Machine-learning estimates, not calculations

crystal & space group & case & theory & result \\
\hline
CuAu-type InGaAs2 & - & substitutional Ca on the Ga sublattice next to a Si_Ga substitution, an ordered alloy & ML-estimated HSE06 & binding energy for Ca_Ga(-1) + Si_Ga(+1) → Ca_Ga–Si_Ga(0) 0.35 eV \\
3C-SiC & F-43m & complex of As in place of one Si atom and B at a Si site & estimated HSE06 & neutral complex dissociation energy 2.35 eV \\
Si-I & - & Mn_i-Na_i pair & ML-estimated HSE06 & complex binding energy for total charge +2 -0.05 eV \\
C & Fd-3m & interstitial F immediately neighbouring one Ge atom in place of a host C atom & ML-predicted HSE06 & defect-pair binding energy for Ge_C(0) + F_i(-1) + h⁺ → Ge_C–F_i(0) 0.41 eV \\
Hf0.5Zr0.5O2 in hafnia's polar orthorhombic form, with Hf and Zr in alternate (001) planes & - & C_Zr-Sb_Hf pair & estimated HSE06 & charge-conserving binding energy for C_Zr(0) + Sb_Hf(+1) → C_Zr–Sb_Hf(+1) 0.64 eV \\
alpha-quartz SiO2 & P3221 & nearest-neighbor pair of an O_i interstitial and Al on the Si site & estimated HSE06 & Fermi-level-dependent binding energy at the valence band's top 1.77 eV \\
diamond-cubic Ge & Fd-3m & Cl_Ge-S_Ge pair & estimated HSE06 & binding energy (positive if they attract) (Cl_Ge(+2) + S_Ge(+1) → Cl_Ge–S_Ge(+3)) 2.07 eV \\
A-type La2O3 & - & Fe interstitial adjacent to the Cl interstitial & ML-predicted HSE06 & binding energy for Cl_i(+1) + Fe_i(+3) → Cl_i–Fe_i(+4) -0.05 eV \\
monoclinic HfO2 & P21/c & complex of Si occupying one O site and Mo occupying one Hf site at nearest-neighbour separation & surrogate HSE06 & defect-pair binding energy for Mo_Hf(-1) + Si_O(-2) → Mo_Hf–Si_O(-3) 0.6 eV \\
zinc-blende SiGe & - & Al on Si's site next to Sn on Ge's site, an ordered alloy & ML-estimated HSE06 & complex binding energy for total charge -1 -0.05 eV \\
wurtzite ZnO & - & Cu replacing a Zn atom next to a Lu_Zn substitution & ML-estimated HSE06 & binding energy of the pair in charge state +1 0.1 eV \\
wurtzite GaN & - & Sr on Ga's site next to interstitial N & estimated HSE06 & pair binding energy at total charge +2 1.79 eV \\
α-quartz GeO2 & - & Ti-on-Ge substitution with the C_Ge substitutional defect as its nearest neighbour & surrogate HSE06 & complex binding energy for total charge 0 0.22 eV \\
α-Al2O3 & - & Li on Al's site next to interstitial C & estimated HSE06 & binding energy (positive if they attract) (Li_Al(-1) + C_i(+4) → Li_Al–C_i(+3)) 3.63 eV \\
rock-salt MgO & - & Li on Mg's site next to interstitial F & ML-predicted HSE06 & neutral complex dissociation energy 1.6 eV \\
β-Ga2O3 & - & Al on Ga's site next to Re on Ga's site & ML-estimated HSE06 & binding energy (positive if they attract) (Al_Ga(0) + Re_Ga(0) → Al_Ga–Re_Ga(0)) -0.02 eV \\
monoclinic ZrO2 & - & complex of Ge substituting for Zr and P at an O site & ML-predicted HSE06 & binding energy associated with Ge_Zr(0) + P_O(+7) → Ge_Zr–P_O(+7) 1.47 eV \\
zinc-blende BAs & - & missing B atom paired with interstitial Cu & surrogate HSE06 & binding energy (positive if they attract) (between neutral defects) 2.92 eV \\
tetragonal SrTiO3 & - & P_Sr substitutional defect adjacent to one C atom in place of a host Ti atom & ML-HSE06 & binding energy, neutral complex from neutral partners 0.62 eV \\
rhombohedral LaAlO3 & R-3c & Fe_La-V_Al complex & ML-HSE06 & fixed-charge binding energy (q = -2) 0.74 eV \\
crystalline InGaZnO4, with Ga and Zn ordered in rows & - & vacancy left by a missing Ga atom next to P substituting for In & ML-HSE06 & complex binding energy for total charge 0 1.77 eV \\
tetragonal rutile SnO2 & - & Ti on Sn's site next to interstitial Cl & ML-HSE06 & binding energy (Fermi level at the valence band's top) 0.44 eV \\
Si2N2O & Cmc21 & N monovacancy as a nearest neighbour of Se substituting for N & ML-predicted HSE06 & binding energy with pair and constituents neutral 3.5 eV \\
cubic Y2O3 & - & Zn_Y substitutional defect paired with H at an interstitial site at nearest-neighbour distance & estimated HSE06 & binding energy at E_F = mid-gap 0.91 eV \\
zinc-blende GaP & F-43m & N on the P site beside a Cl_P substitution & ML-estimated HSE06 & binding energy (positive if they attract) (Cl_P(0) + N_P(0) → Cl_P–N_P(0)) 0.36 eV \\
cubic BN & - & Ge_B-F_i pair & estimated HSE06 & fixed-charge binding energy for Ge_B(+1) + F_i(+1) → Ge_B–F_i(+2) -0.64 eV \\
β-Si3N4 & - & B atom occupying a Si site paired with a Na atom at an interstitial site & ML-HSE06 & binding energy (positive if they attract) (B_Si(-1) + Na_i(+1) → B_Si–Na_i(0)) 1.05 eV \\
zinc-blende InP & - & B on In's site next to Sn on In's site & ML-predicted HSE06 & charge-neutral pair binding energy -0.03 eV \\
cubic Sc2O3 & - & complex of Hf in place of one Sc atom and an O_Sc substitution & ML-predicted HSE06 & reaction energy gain for Hf_Sc(+1) + O_Sc(+2) → Hf_Sc–O_Sc(+3) -0.08 eV \\
zinc-blende CdTe & - & K on Cd's site next to interstitial Ni & surrogate HSE06 & stabilization energy of the pair in K_Cd(-1) + Ni_i(0) → K_Cd–Ni_i(-1) 0.16 eV \\
wurtzite AlN & - & nearest-neighbor pair of Mn replacing an Al atom and substitutional Ge on the Al sublattice & ML-HSE06 & energy lowering upon pairing, Ge_Al(-1) + Mn_Al(-1) → Ge_Al–Mn_Al(-2) -0.16 eV \\
wurtzite BeO & P63mc & interstitial H next to interstitial Li & surrogate HSE06 & binding energy of the 0 complex 1.38 eV \\